Rough figures, taken from calculations and perturbed at random

Formula; Case; Theory; Result
m-HfO2; complex of substitutional Ti on the Hf site and the F_O substitutional defect at nearest-neighbour separation; approximate HSE06; binding energy when E_F lies at the host's own trapped hole's level -0.4 eV
α-Al2O3; substitutional Ti on the Al site and the Si-on-Al substitution on neighbouring sites; approximate HSE06; transition level for +2/+1 relative to the VBM 3.69 eV